# Values estimated by a neural network for known or invented materials

ML-r2SCAN run on monoclinic Sn2(PO4)2(SeO4) in Cc, #9 finished: effective mass of a hole (m*_h) = 6.6 m0
ML-r2SCAN run on ErPt2 contact on ZnSe(001) finished: energy per unit interface area = 0.09 J m-2